These calculated values have been blurred a little, so none is exact.

The short answer is that the approximate HSE metastable charge-state transition level (+5/+6) referenced to the VBM for the C(O)–Ta(Hf) center in o-HfO2 (Pca21) (remark: the host may rearrange around C_O–Ta_Hf(+5)) is 0.98 eV.
This section concerns the Ga(Al)–v(Al) center in wurtzite AlN (P63mc) (remark: Ga_Al–v_Al can rearrange into a lower defect), whose charge-state transition level (−2/−1) under the CBM in approximate HSE is 3.5 eV.
We report the approximate r2SCAN+rVV10 with HSE06 band edges n-type barrier height for the TaC(100)/ML ZrSe2 contact (remark: this method failed a lab check: a barrier's change between two contacts, against spectra) as about 0.97 eV.
For Mg in place of Ga or In at the interface of In0.5Ga0.5P on GaAs(001) (1.56×10¹⁴ per cm²), the partitioning energy (bulk In0.5Ga0.5P minus bulk GaAs) at the approximate HSE level of theory is -0.06 eV.
Evaluating the charge-state transition level (+1/+2) referenced to the VBM for Ca on Al's site next to interstitial Cu in α-Al2O3 (R-3c) with approximate r²SCAN gives about 1.09 eV.
Method: approximate r2SCAN (VASP, on a learned potential's structure, mesh ang: 32); property: energy of segregation per defect; structure: a Σ11(113) iridium grain boundary with phosphorus replacing the host atom at the tight site and hydrogen occupying interstices 1 and 2; value: about 0.0 eV.
Method: approximate HSE; property: metastable charge-state transition level (−1/0) referenced to the VBM; structure: B on Al's site next to interstitial H in wurtzite AlN (P63mc); value: about 3.64 eV.
The approximate r2SCAN+rVV10 with HSE06 band edges number for the CBO (film − the substrate) of a K2Pt(110)/B6P(10-11) heterostructure is about -1.36 eV.
Here the complex binding energy for (v(Ga)–H(i))[+2] formed from v(Ga)[+1] + H(i)[+1] (positive if bound) for a vacancy of Ga next to interstitial H in β-Ga2O3 (C2/m) (remark: v_Ga–H_i(+2) can rearrange into a lower defect; the host may rearrange around v_Ga–H_i(+2); v_Ga–H_i can rearrange into a lower defect; v_Ga(+1) can rearrange into a lower defect; the host may rearrange around v_Ga(+1); v_Ga can rearrange into a lower defect) is given by approximate HSE as about 1.24 eV.
Next is the Si3Ge(112) [diamond structure (110)]/Sb2Te3(0001) interface, where approximate r2SCAN+rVV10 puts the ideal work of separation (W_sep) at about 0.2 J/m2.
